Machine-learning estimates, not calculations

compound  case  functional  remark  (+1/+2) defect level above the top of the valence band [eV]
monoclinic HfO2  Cd_Hf-C_O associate  ML-estimated HSE06 hybrid DFT  shallow levels aren't counted  3.36